orthorhombic SnSb2O7 in No. 62, (001) face | ML-r2SCAN+rVV10 | surface energy γ: 1.38 J/m2
orthorhombic Zr2TaNb3O14 in No. 44 | ML-r2SCAN | static dielectric constant ε_0: 51.8